amorphous Al46Si44Ta10 oxide | an ML model of a learned potential | dens.: 3.03 g cm⁻³
(001) Pd$_{20}$ZnTi$_2$Zr$_3$Mg$_3$ surface [P4/mmm] | ML-r²SCAN | surface energy: 1.55 J m⁻²
Al$_2$SrC$_2$ [P$\bar{3}$m1], Al–Sr antisite pair, charge: 0 | ML-r²SCAN | formation energy of a close antisite pair: 5.33 eV
RhKRbF$_6$ [P3m1] | ML-HSE06 | predicted band gap E$_g$: 2.28 eV
Zn$_2$AgF$_5$ [C2/m] | ML-r²SCAN | optical dielectric constant: 2.57
LiAlS$_2$ (lithium aluminum disulfide) [P$\bar{4}$m2], (001) facet | ML-r2SCAN+rVV10 | ionization potential: 4.40 eV
melt-quenched amorphous Ag$_{41}$As$_{32}$Se$_{27}$ (at.%) | ML-r2SCAN+rVV10 (remark: a learned potential made the glass) | dens.: 6.68 g cm⁻³
Sb(0001) on Ni2Si(210) (Co2Si structure) | ML-r2SCAN+rVV10 (remark: this method failed a lab check) | interfacial cleavage energy: 1.30 J m⁻²
MoNdO$_4$Cl [P$\bar{1}$], vacancy on the O sublattice (VO), in the growth that favours it most | ML-r2SCAN with HSE06 band edges (remark: further charges may be stable) | ΔH$_f$ (E$_F$ = E$_{VBM}$ + E$_g$/2): 1.33 eV
ordered Mg$_{2.5}$Zn$_{0.5}$Pd [Pbam] | ML-r²SCAN | E$_f$: -0.41 eV per atom
cubic YB$_{12}$(110) grown on monoclinic Cu$_2$SiSe$_3$(010) | ML-r2SCAN+rVV10 (remark: this method failed a lab check) | work of separation (WoS): 1.90 J m⁻²
BeBaAsH [P1] | ML-HSE06 | predicted band gap E$_g$: 1.94 eV
Ti3Re6SnN12 [Cmm2], (241) surface | ML-r²SCAN | WF: 4.59 eV
InAs/MgSe0.4375Te0.5625 on GaAs(001) | ML-HSE06 + spin-orbit coupling (remark: this method failed a lab check) | electron barrier from the first layer into the second layer: 0.98 eV
Cu2MgGeTe2S2 [Cc] | ML-r²SCAN | effective mass (holes): 0.62 m_0
Cd$_5$PdMg$_6$ [Cmmm] | ML-r²SCAN | ω$_p$: 6.79 eV
Sn$_2$In$_2$BaAs$_2$ [R3m] | ML-r2SCAN+rVV10 | predicted band gap E$_g$: 0.00 eV
YN (yttrium mononitride) [Fm$\bar{3}$m], S incorporated on the N sublattice (SN) | ML-r2SCAN with HSE06 band edges (remark: further charges may be stable) | (0/+1) CTL above the VBM: 1.06 eV
TiRb$_2$NaF$_8$ [P2/m] | ML-r²SCAN | conduction-band effective mass: 30 m_0
Pb2LaCl2F5 [C2/m] | ML-r2SCAN+rVV10 (remark: without LO-TO splitting) | ω$_{max}$(Γ): 401 1/cm
GaRb$_2$BCl$_{12}$F$_{16}$ [P4/nmm] | ML-r²SCAN | B$_0$: 12.0 GPa
cubic KZnF$_3$(110)/FeSc$_2$O$_4$(100) (Fd$\bar{3}$m) heterojunction | ML-r2SCAN+rVV10 with HSE06 band edges | hole barrier from the film into the substrate: -3.82 eV
(102) Y$_6$TaAs$_3$Ru$_6$ surface [Pnma] | ML-r²SCAN | WF: 3.31 eV
DyNaTe$_2$ [R$\bar{3}$m], N interstitial (N$_\text{i}$) | an ML model of the study of a defect (r2SCAN+rVV10, against HSE06's band edges) (remark: further charges may be stable) | energy of formation of the defect with the Fermi energy at the gap centre, in the growth limit that favours it: 2.58 eV